{"compound": "Ca2ZrGe14Bi14S39", "space_group": "No. 2", "method": "ML-r2SCAN+rVV10", "remark": "without LO-TO splitting", "highest zone-center phonon [cm-1]": 342}
{"compound": "Mg3CrCoSn3O12", "space_group": "No. 2", "method": "ML-r2SCAN+U", "remark": "without LO-TO splitting", "highest zone-center phonon [cm-1]": 703}
{"compound": "K2Te3O7", "space_group": "P-1", "method": "ML-r²SCAN", "remark": "without LO-TO splitting", "highest zone-center phonon [cm-1]": 795}
{"compound": "barium hydride BaH2", "space_group": "No. 191", "method": "ML-r²SCAN", "remark": "without LO-TO splitting", "highest zone-center phonon [cm-1]": 969}
{"compound": "barium magnesium iron oxide Ba4MgFe3O9", "space_group": "No. 223", "method": "ML-r²SCAN", "remark": "without LO-TO splitting", "highest zone-center phonon [cm-1]": 645}
{"compound": "Ta6ZnSiWN14", "space_group": "No. 148", "method": "ML-r2SCANh", "remark": "without LO-TO splitting", "highest zone-center phonon [cm-1]": 961}
{"compound": "cesium molybdenum chloride Cs2MoCl6", "space_group": "No. 225", "method": "ML-r2SCAN+U+rVV10", "remark": "without LO-TO splitting", "highest zone-center phonon [cm-1]": 319}
{"compound": "Si13As9", "space_group": "C2/m", "method": "ML-r²SCAN", "remark": "without LO-TO splitting", "highest zone-center phonon [cm-1]": 537}